Surrogate-model predictions for real and hypothetical materials (not first-principles results).

According to ML-r²SCAN, Ca₂ZnN₂ (space group I4/mmm) has a me* of 1.19 m_e.
At the ML-r²SCAN level, ordered CsBa₀.₅Ca₀.₅F₃ (space group P4/mmm) shows a formation energy from the elements of -3.66 eV atom⁻¹.